# ML estimates for possibly hypothetical materials (not calculations)

ML-DFT-r2SCAN run on Cu1 Li3 O12 V4 in #5, (110) facet finished: γ_surf = 0.46 J/m2
ML-r²SCAN with HSE06 band edges run on Ag4 O4 Si1 in #86, copper at the silicon position (Cu_Si) (remark: further charges may be stable) finished: (1+/0) donor level above the valence band = 0.40 eV
ML-DFT-r2SCAN run on CdZnTe2(001)–Ni3Si interface finished: interfacial energy per unit area (γ_int) = 1.36 J/m2
an ML model of the study of a defect (r²SCAN, against HSE06's band edges) run on ZrPtO4 in F-43m, interstitial Ne (remark: further charges may be stable) finished: ΔHf of the defect at EF = E_VBM + Eg/2 in its most favorable growth limit = 1.34 eV
ML-DFT-r2SCAN run on La2 O10 Si3 Zn1 in #119 finished: electron effective mass m* = 0.56 m_0
ML-DFT-r2SCAN run on Al4 O7 Pb1 in #15, neutral aluminum vacancy defect (Vac_Al), under aluminum-rich conditions finished: defect formation enthalpy ΔHf = 12.01 eV
ML-r²SCAN+rVV10 run on Ag1 Cs2 P1 in #194, temperature: 300 K finished: lattice thermal conductivity without isotope scattering = 1.04 W/m-K
ML-r²SCAN+rVV10 with HSE06 band edges run on Hf1 S2 in #166, nitrogen at the sulfur position (N_S) (remark: further charges may be stable) finished: (0/1−) acceptor level above the valence band = 0.03 eV
ML-DFT-r2SCAN run on Mg4Zr5 in I4/mmm finished: formation enthalpy = 0.04 eV/atom
ML-r²SCAN+rVV10 run on Br3 Ca2 Cl4 Cs3 in #71 finished: electron effective mass m* = 0.45 m_0
ML-DFT-r2SCAN run on amorphous Si0.53Al0.47O1.33N0.29 (remark: a learned potential made the glass) finished: formation energy E_f = -2.61 eV/atom
ML-DFT-r2SCAN run on As2 Bi2 Ca1 Cr1 Sb10 in #2, (010) facet finished: WF = 4.27 eV